Crystal  Space group  System  Functional  Remark  Result
amorphous Al0.8La0.2O0.91N0.39 on GaN  -  -  ML-r2SCAN with hybrid band edges  a learned potential made the glass; this method failed a lab check  conduction-band offset (Al0.8La0.2O0.91N0.39 minus GaN) 1.81 eV
CsPbBSe3  P63/mmc  -  ML-r2SCAN+rVV10  -  effective hole mass 0.77 m_0
amorphous Si19As14Te67  -  -  ML-r2SCAN+rVV10  a learned potential made the glass  density 4.85 g/cm³
InGaP2(112) [P-4m2] [zincblende (110)] grown on FeP2(101) [Pnnm], lattice match 2  -  -  ML-r2SCAN+rVV10 with HSE06 band edges  -  valence-band offset (InGaP2 minus FeP2) -0.08 eV
TiFe2/AlN(0001) stack  -  -  ML-r2SCAN with HSE06 band edges  this method failed a lab check  E_c − E_F at the interface 2.90 eV
F-43m CdS(110) on Fd-3m CoCr2O4(110)  -  -  ML-r2SCAN+rVV10 with HSE06 band edges  -  valence-band offset (CdS minus CoCr2O4) -0.09 eV
La-H glass (37 at.% H, balance La, mass density 1.372 g cm⁻³)  -  -  ML-r2SCAN+rVV10  a learned potential made the glass  energy of formation -0.43 eV atom⁻¹
CaHBr(001) [P4/nmm] grown on AlN(11-20) [P63mc]  -  -  ML-r2SCAN+rVV10 with HSE06 band edges  -  valence-band offset (CaHBr minus AlN) -0.96 eV
Ti2B2O7  P21/m  -  ML-HSE06  without LO-TO splitting  top zone-centre optical mode 1249 cm⁻¹
InAlON glass (23.4 at.% In, 20 at.% Al, 39.6 at.% O and 17 at.% N)  -  -  ML-r2SCAN+rVV10  a learned potential made the glass  density 5.37 g/cm³
SrW4O12  Im-3m  -  ML-r2SCAN  -  B_0 253 GPa
Ta2W3Re2(103) surface  I4/mmm  -  ML-r2SCAN  -  WF 4.42 eV
Mo3CoB3(131) surface  Cmcm  -  ML-r2SCAN  -  surface energy per unit area 3.20 J m-2
ZrO2 with a crystalline Pt3HfC4 metal gate  -  -  ML-r2SCAN  a learned potential made the glass; this method failed a lab check  eWF 4.32 eV
MgTi5Zn6  Immm  -  ML-r2SCAN  -  shear elastic modulus 56 GPa
NiBe3BS5  C2221  -  ML-HSE06  -  predicted E_g 1.76 eV
interface of CdSe with Hg0.125Zn0.6875Cd0.1875Se on a (110) GaSb substrate  -  -  ML-HSE06 + SOC  this method failed a lab check  conduction-band offset (Hg0.125Zn0.6875Cd0.1875Se minus CdSe) -0.06 eV
Mg5Ga2/Ge(001) stack  -  -  ML-r2SCAN with HSE06 band edges  this method failed a lab check  E_c − E_F at the interface 0.44 eV
TeBaON glass (26.7 at.% Te, 12 at.% Ba, 53.4 at.% O and 8 at.% N)  -  -  ML-r2SCAN  a learned potential made the glass  total dielectric constant (electronic + ionic) 15.6
Lu2ZrO5  Cmcm  Pr_Lu, Δμ at the growth limit of lowest defect ΔH_f  ML-r2SCAN with HSE06 band edges  further charges may be stable  formation energy with the Fermi level at midgap 0.55 eV
SiLaTiON glass (18.7 at.% Si, 16 at.% La, 3.4 at.% Ti, 49.6 at.% O and 12.4 at.% N)  -  -  ML-HSE06  a learned potential made the glass  predicted band gap including tail states 3.91 eV
Al2O3 with a crystalline Mo3HfN4 metal gate  -  -  ML-r2SCAN  a learned potential made the glass; this method failed a lab check  eWF 3.45 eV
interface of InxGa1−xAs (x = 0.5625) with In0.5625Al0.4375As0.5P0.5 on a (001) InP substrate  -  -  ML-HSE06 + SOC  this method failed a lab check  valence-band offset (In0.5625Ga0.4375As minus In0.5625Al0.4375As0.5P0.5) 0.39 eV
Nb3SI3Cl4  C2/c  -  ML-r2SCAN+rVV10  -  B_0 25.8 GPa
ZrRh3(110) [Pm-3m] on top of InGaSb2(100) [P-4m2] [zincblende (110)]  -  -  ML-r2SCAN+rVV10 with HSE06 band edges  this method failed a lab check  E_c − E_F at the interface 0.05 eV
In0.75Al0.25As0.5P0.5/Zn0.375Cd0.625S on InP(001)  -  -  ML-HSE06 + SOC  this method failed a lab check  conduction-band offset (Zn0.375Cd0.625S minus In0.75Al0.25As0.5P0.5) -0.13 eV
TlSnF3  Cc  -  ML-r2SCAN  -  conduction-band effective mass 0.87 m_0
ZrO2 with a Si3Ta metal gate, with 4.5 O/nm² at the interface  -  -  ML-r2SCAN  a learned potential made the glass; this method failed a lab check  eWF 3.91 eV
glassy W-B-Ti-Mo (27 at.% B, 9 at.% Ti and 8 at.% Mo, balance W)  -  -  ML-r2SCAN  a learned potential made the glass  energy of formation 0.05 eV atom⁻¹
CaTi4V5O16  Cmcm  -  ML-PBEsol+U  without LO-TO splitting  top zone-centre optical mode 757 cm⁻¹
1L α-In2Se3 (tetrahedral In down) in contact with In(101)  -  -  ML-r2SCAN+rVV10  -  work of adhesion W_adh for rigid separation 0.32 J m-2
ordered Sn0.2Si0.8(210) surface  Pnma  -  ML-RPBE  -  RPBE adsorption energy of CO -0.67 eV